Output of a DFT surrogate for materials that may not exist

Calculations on GaIr2O6 in P321 with ML-r2SCAN yield an intrinsic resistivity at 300 K of 68 micro-ohm cm.

With ML-r²SCAN+rVV10, we obtain for NaPdGa2 in Cmcm a ΔEf of -0.38 eV/atom.

Calculations on the H interstitial (H(i)) in BaNd2ZnO5 in I4/mcm (at the defect's most favorable μ limit) with ML-r²SCAN with HSE06 band edges (remark: further charges may be stable) yield an energy of defect formation with the Fermi level at the gap centre of 0.93 eV.

Calculations on cubic KZnF3(110) on tetragonal ZnGeP2(110) with ML-r²SCAN+rVV10 (remark: this method failed a lab check) yield an ideal work of separation of 0.99 J/m^2.